- amorphous Al50As39In11 oxide: ML-r2SCAN with HSE06's shift (remark: a learned potential made the glass; this method failed a lab check) estimated E_Tauc 4.30 eV
- amorphous Ta75Te25 oxide: ML-r2SCAN with HSE06's shift (remark: a learned potential made the glass; this method failed a lab check) estimated E_Tauc 4.27 eV